Estimates, from a fitted model

Columns: ML-estimated band gap E_g [electronvolts]; ML-estimated linear thermal expansion coefficient [×10⁻⁶ K⁻¹]; ML-estimated volume per atom [Å³]; ML-estimated Young's modulus [gigapascals]; ML-estimated highest optical mode frequency [cm^-1]
ordered Ge0.5Sn0.5GaSe3 = 1.7, 11, 26.3, 42.1, 324
Mn3TlBi13Se24 = 0.41, 14, 27.5, 46.5, 188
CsPb0.48Sn0.52I3 = 1.3, 30, 46.5, 19.1, 110
In2B0.96Co0.04P3O12 = 4.8, 10, 12.41, 93, 1353
Ga0.15In1.85Se3 (P61) = 1.9, 11, 28.1, 38.9, 256
YNbSb6O19 = 3.8, 6.0, 12.71, 168, 900
Al2Eu3P4 = 0.9, 11, 23.8, 90, 386
CePdCd2H7 = 1.6, 19, 11.28, 61, 1667